crystalline Nb3Al–HfO2 interface, with 7 O/nm² at the interface | ML-r2SCAN meta-GGA (remark: a learned potential made the glass) | unrelaxed work of separation: 2.66 J/m^2
crystalline MoTiC2–Al2O3 interface, with 2 O/nm² at the interface | ML-r2SCAN meta-GGA (remark: a learned potential made the glass) | unrelaxed work of separation: 2.24 J/m^2
NiTl on amorphous HfO2 | ML-r2SCAN meta-GGA (remark: a learned potential made the glass) | unrelaxed work of separation: 0.32 J/m^2
crystalline BeMoC2 on amorphous Al2O3 with 7 O/nm² between them | ML-r2SCAN meta-GGA (remark: a learned potential made the glass) | unrelaxed work of separation: 2.08 J/m^2
crystalline NbW–ZrO2 interface | ML-r2SCAN meta-GGA (remark: a learned potential made the glass) | unrelaxed work of separation: 3.30 J/m^2
crystalline HfAlC2 on amorphous ZrO2 | ML-r2SCAN meta-GGA (remark: a learned potential made the glass) | unrelaxed work of separation: 3.66 J/m^2
crystalline Ta3YN4–Al2O3 interface, with 4.5 O/nm² at the interface | ML-r2SCAN meta-GGA (remark: a learned potential made the glass) | unrelaxed work of separation: 4.07 J/m^2
Ca3Au–ZrO2 interface | ML-r2SCAN meta-GGA (remark: a learned potential made the glass) | unrelaxed work of separation: 3.06 J/m^2
crystalline MoTiN2–HfO2 interface | ML-r2SCAN meta-GGA (remark: a learned potential made the glass) | unrelaxed work of separation: 1.99 J/m^2
IrSi3–HfO2 interface | ML-r2SCAN meta-GGA (remark: a learned potential made the glass) | unrelaxed work of separation: 2.16 J/m^2
Co3Al–ZrO2 interface | ML-r2SCAN meta-GGA (remark: a learned potential made the glass) | unrelaxed work of separation: 2.15 J/m^2
crystalline MoPd–SiO2 interface | ML-r2SCAN meta-GGA (remark: a learned potential made the glass) | unrelaxed work of separation: 1.00 J/m^2
Al3Mo–ZrO2 interface | ML-r2SCAN meta-GGA (remark: a learned potential made the glass) | unrelaxed work of separation: 1.90 J/m^2
V3Y–HfO2 interface | ML-r2SCAN meta-GGA (remark: a learned potential made the glass) | unrelaxed work of separation: 3.51 J/m^2
Be3Re on amorphous HfO2 | ML-r2SCAN meta-GGA (remark: a learned potential made the glass) | unrelaxed work of separation: 3.49 J/m^2
BiZn on amorphous SiO2 | ML-r2SCAN meta-GGA (remark: a learned potential made the glass) | unrelaxed work of separation: 0.04 J/m^2